crystal  space group  theory  remark  result
Rb₂Sn₂S₅  P3̄m1  ML-r2SCAN+rVV10  -  shear modulus G 18.1 GPa
MoNi3 on 4H-SiC(0001)  -  ML-r2SCAN with HSE06 band edges  this method failed a lab check  n-type Schottky barrier height 1.50 eV
amorphous H49Si15C22N14 at 2.296 g/cm³  -  ML-DFT (r2SCAN)  a learned potential made the glass  static dielectric constant ε0 5.93
Rb₈MoIr₃Cl₂₀O₄  P1̄  ML-r2SCAN+U  -  K0 14.2 GPa
bilayer NbS2Br2 (group 12)  -  ML-r2SCAN+rVV10  this method failed a lab check  ideal work of separation 0.224 J/m²
Sr6Ag17Bi12Pd2Rh9  P4/mmm  ML-r2SCAN+rVV10  -  estimated bandgap 0.00 eV
1L-SnSe₂ in contact with cobalt (0001)  -  ML-r2SCAN+rVV10 with HSE06 band edges  this method failed a lab check  n-type Schottky barrier height 0.12 eV
HfZr3As2  P-3m1  ML-DFT (r2SCAN)  -  plasma energy 2.93 eV